Properties predicted by machine learning for materials that may not exist (not first-principles results)

Formula & Symmetry & Theory & Mean acoustic wave velocity [km/s] \\
\hline
La$_{2}$NiOsSn$_{4}$ & Amm2, orthorhombic & ML-r²SCAN & 2.33 \\